Estimated by a model fitted to DFT

formula & space group & case & functional & remark & result \\
\hline
silicon & - & vanadium interstitial complexed with In at a substitutional site & estimated HSE06 hybrid DFT & - & binding energy (positive if they attract) (In_Si(-1) + vanadium_i(+2) → In_Si–vanadium_i(+1)) 1.12 eV \\
monoclinic Ga2O3 & - & complex of magnesium substituting for gallium and interstitial copper & surrogate HSE06 & - & binding energy (positive if they attract) (Mg_Ga(0) + Cu_i(+2) → Mg_Ga–Cu_i(+2)) 0.6 eV \\
α-quartz SiO2 & P3221 & one N atom in an interstitial position immediately neighbouring Fe on the Si sublattice & estimated HSE06 & - & binding energy (Fermi level at the conduction band's bottom) -0.95 eV \\
wurtzite AlN & - & 1NN complex of one Be atom in an interstitial position with Hf substituting for Al & ML-predicted HSE06 & - & complex binding energy for total charge +1 0.74 eV \\
HfZrO4 & Pc & Be_Zr-Mg_Hf pair, an ordered alloy & ML-predicted HSE06 & - & fixed-charge binding energy for Be_Zr(0) + Mg_Hf(-2) → Be_Zr–Mg_Hf(-2) 0.93 eV \\
Ge-I & - & In on Ge's site next to Mn on Ge's site & surrogate HSE06 & - & pair binding energy for a Fermi level at the conduction band's bottom 0.05 eV \\
4H-SiC & - & O-on-Si substitution paired with Al on the C sublattice at nearest-neighbour distance & surrogate HSE06 & - & reaction energy gain for Al_C(-1) + O_Si(0) → Al_C–O_Si(-1) 2.67 eV \\
wurtzite ZnO & - & complex of Re in place of one Zn atom and Y at a Zn site & ML-HSE06 & - & complex binding energy, Re_Zn(+1) + Y_Zn(+1) → Re_Zn–Y_Zn(+2) -0.33 eV \\
zinc-blende InP & - & Mn on interstitial sites carrying total charge +1 & ML-predicted r2SCAN & - & migration enthalpy 0.63 eV \\
TiO2 & P42/mnm & interstitial Y with charge +3, rutile & ML-predicted r2SCAN & - & rate-limiting migration barrier 1.44 eV \\
SnO2 & P42/mnm & interstitial Ge atoms in charge state +4, rutile & estimated r2SCAN & - & kinetic barrier to long-range diffusion 0.53 eV \\
bixbyite In2O3 & - & Ba at a site normally held by In as a nearest neighbour of a single Ga atom replacing In & ML-estimated HSE06 & - & defect-pair binding energy for Ba_In(-1) + Ga_In(0) → Ba_In–Ga_In(-1) 0.31 eV \\
zinc-blende ZnTe & - & nearest-neighbour configuration of substitutional W on the Zn site and the Ga-on-Te substitution & ML-predicted HSE06 & - & fixed-charge binding energy for Ga_Te(-1) + W_Zn(+2) → Ga_Te–W_Zn(+1) 1.32 eV \\
zinc-blende GaSb & - & interstitial Cl next to interstitial Fe & ML-predicted HSE06 & shallow levels aren't counted & transition level for +1/0 relative to the VBM 0.31 eV \\
YF3 & - & As(i) in charge state +5, orthorhombic & ML-predicted r2SCAN & - & migration energy 2.33 eV \\
bixbyite Y2O3 & - & complex of Al at a site normally held by Y and a single C interstitial at nearest-neighbour separation & estimated HSE06 & shallow levels aren't counted & +2/+1 ionization level above the VBM 2.99 eV \\
wurtzite GaN & - & one C atom in place of a host Ga atom and the Ni interstitial side by side & estimated HSE06 & - & complex binding energy, C_Ga(+1) + Ni_i(+2) → C_Ga–Ni_i(+3) 0.31 eV \\
rhombohedral LaAlO3 & - & complex of Cd on the La site and Li at an Al site & ML-estimated HSE06 & - & binding energy when E_F lies at the valence band's top 0.47 eV \\
hexagonal La2O3 & - & Mo_La-Mo_La pair & ML-HSE06 & shallow levels aren't counted & thermodynamic charge transition level (0/-1) from the valence band 4.23 eV \\
baddeleyite-type HfO2 & - & Nb_Hf substitutional defect directly beside the Li interstitial & ML-estimated HSE06 & - & pair binding energy at total charge -2 0.12 eV \\
β-Si3N4 & - & nearest-neighbor pair of B substituting for Si and substitutional Ag on the Si sublattice & estimated HSE06 & shallow levels aren't counted & -2/-3 level, VBM-referenced 2.68 eV \\
alpha-SnO & - & B on the Sn site next to Y in place of one Sn atom & surrogate HSE06 & shallow levels aren't counted & distance of the +1/0 level below the conduction band 0.42 eV \\
molybdenite (MoS2) & P63/mmc & Mg on Mo's site next to interstitial Fe & surrogate HSE06 & shallow levels aren't counted & 0/-1 thermodynamic level (from VBM) 0.32 eV \\
rutile GeO2 & - & nearest-neighbour pair of Y substituting for Ge and a single Mn atom replacing Ge & surrogate HSE06 & - & binding energy for E_F pinned at the conduction band's bottom -0.26 eV \\